Neural-network predictions for real and hypothetical materials (not simulated directly):

When CaMgNiH4 (P21) is calculated with ML-DFT (r2SCAN), the band gap pressure coefficient is 4 meV/GPa.